A fitted model's guesses for materials that may not exist (not calculations)

formula  functional  remark  result
junction between Cd0.5625Zn0.4375Se and In0.9375Ga0.0625As0.8125P0.1875, coherently strained to (001)-oriented AlSb  ML-HSE06 + spin-orbit coupling  this method failed a lab check  valence band offset (Zn0.4375Cd0.5625Se relative to In0.9375Ga0.0625As0.8125P0.1875) -0.7 eV
junction between Al0.25In0.75As and AlSb0.5As0.5, coherently strained to (001)-oriented GaAs  ML-HSE06 + spin-orbit coupling  this method failed a lab check  valence band offset (In0.75Al0.25As relative to AlAs0.5Sb0.5) -0.1 eV